Neural-network predictions for known or invented materials (not calculations)

ML-DD-r²SCANH with spin-orbit coupling predicts that Y4H32Ru3C22O8 [Cc] has a predicted band-gap energy of 4.82 eV.
ML-HSE06 gives MgKTeBr [P-3m1] a predicted band-gap energy of 3.13 eV.
ML-HSE06 gives CaBaCsH3S [P4/nmm] a predicted band-gap energy of 3.53 eV.
ML-HSE06 gives Pd2AgS3 [C2/m] a predicted band-gap energy of 0.29 eV.
ML-HSE06 predicts that SrBaLiKH6 [F-43m] has a predicted band-gap energy of 3.32 eV.
ML-HSE06 gives GaCa2SiN [P2_1/m] a predicted band-gap energy of 0.30 eV.
ML-HSE06 gives LiSbTeO6 [P-31c] a predicted band-gap energy of 4.34 eV.
ML-HSE06 gives BeCdSi2N4 [Pmn2_1] a predicted band-gap energy of 4.33 eV.
ML-HSE06 gives WTi3Bi6O18 [P1] a predicted band-gap energy of 3.53 eV.
ML-GW (G₀W₀@r²SCAN) gives AlGa2PSe3 [Cm] a predicted band-gap energy of 2.07 eV.
ML-HSE06 gives InMnY4 [C2/m] a predicted band-gap energy of 0.00 eV.
ML-HSE06 predicts that Al2Bi2Ca3O3 [R32] has a predicted band-gap energy of 1.91 eV.
ML-HSE06 predicts that Gd17LuSc6O36 [P1] has a predicted band-gap energy of 5.59 eV.
ML-HSE06 predicts that Na2Th2GeSiO12C2 [P-1] has a predicted band-gap energy of 5.73 eV.
ML-HSE06 gives Si18H11BrCl2N2O [P-1] a predicted band-gap energy of 2.32 eV.
ML-GW (G₀W₀@r²SCAN) gives PbAu2CdTeS3 [Cm] a predicted band-gap energy of 0.93 eV.
ML-HSE06 predicts that ZnBa6N2 [C2/m] has a predicted band-gap energy of 0.00 eV.
ML-HSE06 predicts that C10Li24ClAlN2O2 [P-1] has a predicted band-gap energy of 0.87 eV.
ML-HSE06 gives NiCuBiO4 [R-3m] a predicted band-gap energy of 0.00 eV.
ML-HSE06 predicts that Bi6UPa2Na3 [C2/m] has a predicted band-gap energy of 0.71 eV.
ML-HSE06 gives Gd3BiAt4I2Br6 [P-1] a predicted band-gap energy of 3.11 eV.
ML-HSE06 predicts that BiAg5Te6 [C2/m] has a predicted band-gap energy of 0.00 eV.
ML-HSE06 predicts that VAlO4 [I4_1/a] has a predicted band-gap energy of 3.61 eV.
ML-DD-r²SCANH with spin-orbit coupling gives ZrGaO4 [P2_1/c] a predicted band-gap energy of 4.42 eV.
ML-HSE06 predicts that Ce4Tc3O12 [P-1] has a predicted band-gap energy of 0.78 eV.
ML-HSE06 gives BiThLaTe [P4/nmm] a predicted band-gap energy of 0.00 eV.
ML-HSE06 predicts that YSbOS2 [P4/nmm] has a predicted band-gap energy of 0.24 eV.
ML-HSE06 gives Zn8V2Mg4Sb6N [I4/mmm] a predicted band-gap energy of 0.00 eV.
ML-HSE06+D3 gives HgPb3Br8 [P6_3mc] a predicted band-gap energy of 2.97 eV.
ML-HSE06 gives Ir7Fe13O30 [P1] a predicted band-gap energy of 1.19 eV.
ML-HSE06 gives DyOAt [P4/nmm] (remark: 4f levels left out) a predicted band-gap energy of 3.59 eV.
ML-HSE06 gives Mg2Pt3In [Cmmm] a predicted band-gap energy of 0.00 eV.